tetragonal H5 Mn1 Na3(332) slab (space group No. 140), from the bulk band edges; ML-HSE06; ionization potential: 4.7 eV
monoclinic Dy1 O24 Pr15 (space group No. 5); ML-r2SCAN; hole effective mass: 6 m_0
trigonal Ir3 Rh13 Sb16 (space group No. 164); ML-r2SCAN; bulk modulus: 154 GPa
tetragonal B1 Ga2 Ir1 O6 (space group No. 81); ML-r2SCAN; hole effective mass: 4 m_0